Estimates, from a fitted model

For each compound: ML-estimated effective mass [free electron masses]; ML-estimated compression modulus [gigapascals]; ML-estimated formation enthalpy [eV per atom]; ML-estimated Debye temperature θ_D [kelvin]
Cd1.35Ca0.1In1.1Sn0.45O4 = 0.210 160 -1.74 371
Te0.5P0.84O0.5 = 0.82 19 -0.67 196
Cs3BiS3 = 1.10 14 -1.12 126
Rb3SmBr6 = 1.43 13 -2.11 125
bismuth selenochloride (BiSeCl) (P6_3mc) = 0.310 30 -0.66 154
C7Br6 = 1.13 11 0.14 155
Gd3Te2Li2.9Ag0.1O12 = 0.81 120 -2.56 430
HgO0.8Te0.2 = 0.236 64 -0.47 139
Pb0.8Cd0.2Te = 0.085 41 -0.37 166
Zn0.9Cd0.1Se = 0.139 63 -0.85 262
Ag3SbTe3 = 0.340 25 -0.12 111
Ca3.5Tb0.5Bi3 = 0.356 42 -0.99 186
In1.4Cu0.6Se2.01 = 0.094 49 -0.54 209
YAlSe3 = 0.81 38 -1.61 224
strontium arsenide (Sr3As2) = 0.245 39 -1.24 228
Sr3Al2Sb4 = 0.499 39 -0.85 223